Estimated by a model fitted to DFT

estimated HSE06 run on hexagonal GaN, single As atom replacing N paired with a single Y atom replacing Ga at nearest-neighbour distance finished: binding energy associated with As_N(+1) + Y_Ga(0) → As_N–Y_Ga(+1) = -0.16 eV
surrogate r2SCAN run on ZrO2, Mo_int with charge +6, monoclinic finished: hopping barrier for long-range diffusion = 2.25 eV
estimated HSE06 run on 4H-SiC, Ni at an interstitial site as a nearest neighbour of Ag substituting for Si finished: pair binding energy (Ag_Si(-3) + Ni_i(0) → Ag_Si–Ni_i(-3)) = 0.81 eV
ML-r2SCAN run on In2O3, Pd_int(+1), bixbyite finished: energy barrier for diffusion (excluding formation) = 0.66 eV
ML-estimated HSE06 run on InGaZnO4 [P2/m], Ca on Zn's site next to S on O's site, an ordered alloy (remark: shallow levels aren't counted) finished: location of ε(+4/+2) above the valence band edge = 0.63 eV
ML-estimated HSE06 run on tetragonal GeO2, Ca_Ge-Y_Ge complex (remark: shallow levels aren't counted) finished: transition level for -1/-2 relative to the VBM = 1.64 eV
ML-estimated HSE06 run on theta-Al2O3, vacancy of O next to interstitial Fe finished: binding energy (positive if they attract) (v_O(0) + Fe_i(+1) → v_O–Fe_i(+1)) = 0.93 eV
ML-HSE06 run on tetragonal SrTiO3, nearest-neighbour pair of one Al atom in place of a host Ti atom and Ca occupying one Ti site finished: binding energy (positive if they attract) (Fermi level at the conduction band's bottom) = -0.11 eV
ML-HSE06 hybrid DFT run on C [Fd-3m], interstitial O next to interstitial vanadium (V, which isn't a vacancy) finished: binding energy E_b (> 0 is attractive) for O_i^{×} + vanadium_i^{•} ⇌ (O_i-vanadium_i)^{•} = 2.31 eV
ML-estimated HSE06 run on β-Ga2O3, P_O-V_O complex finished: neutral-state association energy = 0.63 eV
surrogate HSE06 run on 2H-MoS2, nearest-neighbor pair of W at a Mo site and Nb replacing a Mo atom finished: binding energy in the neutral charge state = -0.13 eV
ML-predicted HSE06 run on B4 ZnO, Zn_O-C_i pair finished: pair binding energy (Zn_O(+2) + C_i(0) → Zn_O–C_i(+2)) = 1.52 eV
surrogate HSE06 run on La2O3, Cd on La moving with a neighbouring V_La, q = -4, hexagonal finished: migration barrier = 1.42 eV
surrogate HSE06 run on silicon, Se_Si-Co_i pair finished: binding energy of the neutral pair = 0.63 eV
ML-HSE06 run on monoclinic HfO2, W occupying one Hf site adjacent to the Ta-on-Hf substitution finished: binding energy (positive if they attract) (Ta_Hf(+1) + W_Hf(+2) → Ta_Hf–W_Hf(+3)) = -0.27 eV
ML-HSE06 run on HfZrO4 [Pc], Zn at a site normally held by Zr directly beside Mg at a site normally held by Zr, an ordered alloy finished: binding energy (positive if they attract) (Mg_Zr(0) + Zn_Zr(0) → Mg_Zr–Zn_Zr(0)) = 1.42 eV